Within ML-DD-RSH-CAM, a selenium antisite on the bismuth site in monoclinic Bi2SeS2 [P2_1/c] (remark: further charges may be stable) is found to have a transition level above valence band (0/-1) of 0.92 eV.

Within ML-DD-RSH-CAM, Li on Pb's site in PbTe [Fm-3m] (remark: further charges may be stable) is found to have a transition level above valence band (0/-1) of 0.00 eV.

Within ML-r2SCAN+rVV10 with HSE06 band edges, interstitial arsenic in orthorhombic ZnNaAs [Pnma] (remark: further charges may be stable) is found to have a transition level above valence band (0/-1) of 0.46 eV.

Within ML-hybrid DFT (HSE06), a vacancy on the phosphorus sublattice in monoclinic tricalcium diphosphide (Ca3P2) [C2/m] (remark: further charges may be stable) is found to have a transition level above valence band (0/-1) of 2.18 eV.

Within ML-hybrid DFT (HSE06), phosphorus replacing sulfur in rhombohedral Pt2RbS3 [R-3m] (remark: further charges may be stable) is found to have a transition level above valence band (0/-1) of 1.27 eV.

Nitrogen replacing selenium in rhombohedral Na2SnSe2O8 [R-3m] was studied in ML-DD-RSH-CAM (remark: further charges may be stable), where its transition level above valence band (0/-1) equals 3.04 eV.

Within ML-hybrid DFT (HSE06), a vacancy on the aluminum sublattice in tetragonal Si2InAlS4 [I-4] (remark: further charges may be stable) is found to have a transition level above valence band (0/-1) of 0.47 eV.

Within ML-DD-RSH-CAM, Fe on Li's site in LiPrO2 [P21/c] (remark: further charges may be stable; 4f levels left out) is found to have a transition level above valence band (0/-1) of 5.72 eV.